Rough figures, taken from calculations and perturbed at random

Compound & Space group & System & Theory & Remark & Result \\
\hline
monoclinic hafnium zirconium oxide HfZrO$_4$ & Pc & Al$_{Hf}$-Si$_{Hf}$ complex, an ordered alloy & approximate DFT-HSE06 & the host may rearrange around Al_Hf–Si_Hf(+1) & (0/+1) charge transition level above the VBM 0.55 eV \\
hexagonal BN & - & Si$_{B}$-v$_{B}$ complex & approximate DFT-HSE06 & - & (−2/−1) charge transition level above the VBM 4.01 eV \\
orthorhombic hafnium oxide HfO$_2$ & Pca2$_1$ & Sc$_{Hf}$-Ti$_{Hf}$ complex & approximate DFT-HSE06 & the host may rearrange around Sc_Hf–Ti_Hf(+1) & (0/+1) charge transition level above the VBM 1.16 eV \\
quartz (SiO$_2$) & P3$_2$21 & Hf$_{Si}$-Li$_{i}$ complex & approximate DFT-HSE06 & the host may rearrange around Hf_Si–Li_i(-1) & (−1/+1) charge transition level above the VBM 5.92 eV \\
cubic zinc telluride ZnTe & F$\bar{4}$3m & v$_{Te}$-H$_{i}$ complex & approximate DFT-HSE06 & the host may rearrange around v_Te–H_i(-1); v_Te–H_i can rearrange into a lower defect & (−1/+1) charge transition level above the VBM 1.37 eV \\
wurtzite AlN & P63mc & interstitial H next to interstitial H & approximate DFT-HSE06 & - & (0/+2) charge transition level above the VBM 2.22 eV \\
rhombohedral LaAlO$_3$ & R$\bar{3}$c & v$_{La}$ defect & approximate DFT-HSE06 & - & (−3/−2) charge transition level above the VBM 1.2 eV \\
zinc-blende SiGe & F-43m & Sb on Si's site next to interstitial F, an ordered alloy & approximate DFT-HSE06 & Sb_Si–F_i(+2) can rearrange into a lower defect; at or just beyond a band edge in HSE06 & (0/+2) charge transition level above the VBM 0.24 eV \\